These notes report only estimates from a machine-learned model of what the named methods would give, not calculations or measurements. Some random noise has been added.

According to estimated r2SCAN, the segregation energy (dopant energy at the best interface site minus that inside the semiconductor) for an interface between PtGe (MnP type) and Si(111) containing Pd at an interstitial site (remark: an idealized interface) equals -1.40 eV.
The estimated r2SCAN functional places the interface segregation energy (referenced to the dopant inside the semiconductor, negative if the best interface site attracts it) for an extra N atom between lattice sites placed at the amorphous Ta0.9Nb0.1O2.5-on-Si(001) interface (remark: an idealized interface; a learned potential made the glass) at -0.67 eV.
For the Na_i defect where La5Si3 (relaxed from COD 1531377) meets Si(001) (remark: an idealized interface), the estimated r2SCAN segregation energy (dopant energy at the best interface site minus that inside the semiconductor) is -1.1 eV.
Next is the Sb_Si substitutional defect at the interface of Nb3Ge on Si(001) (remark: an idealized interface), where estimated r2SCAN puts the segregation energy (dopant energy at the best interface site minus that inside the semiconductor) at about -1.3 eV.
Our estimated r2SCAN estimate of the segregation energy per dopant atom for the amorphous In0.9P0.1O1.6/Si(001) interface with interstitial F (remark: an idealized interface; a learned potential made the glass) is -2.5 eV.
According to estimated r2SCAN, the best-site segregation energy for the Pd_i defect at the junction of amorphous Y0.6B0.4O1.5 and Si(001) (remark: an idealized interface; a learned potential made the glass) equals -0.2 eV.
Next is Mg on a host lattice site at the interface that SiGe(001) forms with NbSi2 (CrSi2 type) (remark: an idealized interface), where estimated r2SCAN puts the solute segregation energy (energy with the dopant at its preferred interface site less that with it in the semiconductor) at -2.18 eV.
With estimated r2SCAN, the bulk-to-interface segregation energy for the Cr interstitial at the Si(111) face beneath a layer of Pt (fcc) (remark: an idealized interface) is about -2.1 eV.
Estimated r2SCAN puts the segregation energy (energy change on moving the dopant from inside the semiconductor to its most stable interface site) for the TiSi2/Ge(110) interface with a single vanadium interstitial (remark: an idealized interface) at -2.71 eV.
For reference, the estimated r2SCAN solute segregation energy (energy with the dopant at its preferred interface site less that with it in the semiconductor) for an interstitial Pt atom at the plane of contact between PdGa5 and Si(110) (remark: an idealized interface) is about -2.5 eV.
Result for an interstitial Pt atom at the TaN (rock salt)/Ge(001) interface (remark: an idealized interface), estimated r2SCAN level, segregation energy per atom (most stable interface position minus a position inside the semiconductor): about -2.46 eV.
The estimated r2SCAN result for the energy of segregation (dopant at the optimal interface site minus dopant in the semiconductor) of a substitutional Zn atom at the interface of Hf2Ni (relaxed from COD 1524523) on Si(001) (remark: an idealized interface) is -2.1 eV.
